Learned estimates of DFT results for possibly hypothetical materials (not first-principles results):

compound, functional, remark, work of separation [J/m²]
YNi2(100) grown on Au(100), ML-r²SCAN+rVV10, this method failed a lab check, 3.44
C2/m Pt3Si(10-1) on I-42d SiO2(001), ML-r²SCAN+rVV10, this method failed a lab check, 1.89
TaC(100) grown on BeO(10-10), ML-r²SCAN+rVV10, this method failed a lab check, 0.79
Sr3BiN(110) grown on NiWO4(010), ML-r²SCAN+rVV10, this method failed a lab check, 0.93
ferroelectric orthorhombic ZrO2(100) grown on TiRu(110), ML-r²SCAN+rVV10, this method failed a lab check, 3.00
R-3m PtCoO2(01-12) on C2/m NbSb2(10-1), ML-r²SCAN+rVV10, this method failed a lab check, 1.23
TaBO4(100) grown on SrNiF6(11-20), ML-r²SCAN+rVV10, this method failed a lab check, 0.80
AuZn(110) grown on Rb2PbCl6(100), ML-r²SCAN+rVV10, this method failed a lab check, 0.42
YCuS2(100) grown on Th2N2Te(102), ML-r²SCAN+rVV10, this method failed a lab check, 0.88
"CdBr2(0001) [4H polytype] grown on BeSe(110), coincidence cell 2", ML-r²SCAN+rVV10, this method failed a lab check, 0.16
ZrNi3(10-11) grown on NaBr(100), ML-r²SCAN+rVV10, this method failed a lab check, 0.75
"In(001) grown on ZrB2(10-11), coincidence cell 3", ML-r²SCAN+rVV10, this method failed a lab check, 1.92
Pt2Si(100) grown on NaF(100), ML-r²SCAN+rVV10, this method failed a lab check, 0.38
Bi2Te3(0001) grown on SnS2(0001), ML-r²SCAN+rVV10, this method failed a lab check, 0.22
"Pmn21 Cu2ZnSiS4(010) on R-3m GaGeTe(0001), fit 2", ML-r²SCAN+rVV10, this method failed a lab check, 0.27
TaAs2(10-1) grown on hexagonal InS(0001), ML-r²SCAN+rVV10, this method failed a lab check, 0.27
"KMgF3(100) grown on ZrB2(11-20), coincidence cell 2", ML-r²SCAN+rVV10, this method failed a lab check, 1.06
"NbAs(001) grown on RbO(001), coincidence cell 2", ML-r²SCAN+rVV10, this method failed a lab check, 0.42
Rb3AuO(100) grown on MoSe2(0001), ML-r²SCAN+rVV10, this method failed a lab check, 0.41
P63/mcm Zr5Ge3(10-10) on C2/m Ga4GeO8(20-1), ML-r²SCAN+rVV10, this method failed a lab check, 2.35
AlInN2(010) [wurtzite (10-10)] grown on trigonal Si3N4(10-10), ML-r²SCAN+rVV10, this method failed a lab check, 2.64
Rb2ZnCl4(010) grown on CuInSe2(101), ML-r²SCAN+rVV10, this method failed a lab check, 0.38
PtSi(100) grown on ScAuSn(100), ML-r²SCAN+rVV10, this method failed a lab check, 2.40
F-43m NbRuSb(100) on Immm Rb2PtS2(001), ML-r²SCAN+rVV10, this method failed a lab check, 0.62
V3Sb(110) grown on LaOF(101), ML-r²SCAN+rVV10, this method failed a lab check, 1.90
I-42d AgInSe2(103) on I-4 ZnGa2Te4(001), ML-r²SCAN+rVV10, this method failed a lab check, 0.81
PdCoO2(01-12) grown on Bi2Te3(0001), ML-r²SCAN+rVV10, this method failed a lab check, 0.61
KInTe2(211) grown on CdF2(111), ML-r²SCAN+rVV10, this method failed a lab check, 0.53
P-4m2 AlGaAs2(112) [zincblende (110)] on Pnma GeS(100), ML-r²SCAN+rVV10, this method failed a lab check, 0.35
Li(100) grown on GaAs(110), ML-r²SCAN+rVV10, this method failed a lab check, 1.53
ScNbO4(010) grown on NbBO4(110), ML-r²SCAN+rVV10, this method failed a lab check, 1.12
SnF3(100) grown on MgO(100), ML-r²SCAN+rVV10, this method failed a lab check, 0.63